## Ac2 Bi1 Pt1 Sb1 in P1, #1
ML-DFT (r2SCAN) results
plasma frequency: 0.69 eV

## La2 Pd4 Zn3 in Cmce, #64, (150) facet
ML-DFT (PBEsol) results
work function: 3.48 eV

## tetragonal CuAu(110)/cubic KBr(100)
ML-r2SCAN+rVV10 with HSE06 band edges results
remark: this method failed a lab check
electron barrier: 2.41 eV

## two-layer V<sub>2</sub>Te<sub>6</sub>I
ML-r2SCAN+rVV10 results
remark: this method failed a lab check
work of separation: 0.312 J/m²

## Mo1 Re1 Tc2 in P4<sub>2</sub>/mmc, #131, (110) facet
ML-DFT (r2SCAN) results
surface energy: 3.01 J/m2

## C<sub>16</sub>H<sub>16</sub>Sb<sub>2</sub>O in P-1, #2
ML-r2SCAN+rVV10 results
electron effective mass: 3.9 m_e

## Fm-3m CaF2(110) on C2/c Bi2Se3O10(110)
ML-r2SCAN+rVV10 results
remark: this method failed a lab check
work of separation: 0.48 J/m²

## SrMn2B6 in Immm
ML-DFT (r2SCAN) results
estimated band gap: 0.00 eV